Estimated by a model fitted to DFT

crystal  theory  ideal work of separation [J/m2]
cubic Fe4N(100)/cubic Cu(100) interface  surrogate r2SCAN+rVV10  3.42
cubic MgAg(100)/orthorhombic TiSi(001) interface  surrogate r2SCAN+rVV10  2.12